# Machine-learning estimates for possibly hypothetical materials (not first-principles results)

amorphous Ni33Ta4Se63
functional: ML-r2SCAN+rVV10
remark: a learned potential made the glass
density: 5.59 g/cm³

a-Fe56Co32Si12
functional: ML-DFT-r2SCAN
remark: a learned potential made the glass
density: 7.63 g/cm³

amorphous Ta60Ga34Mg6 oxide
functional: ML-r2SCAN+rVV10
remark: a learned potential made the glass
density: 6.72 g/cm³

amorphous As79La21 oxide
functional: ML-r2SCAN+rVV10
remark: a learned potential made the glass
density: 4.67 g/cm³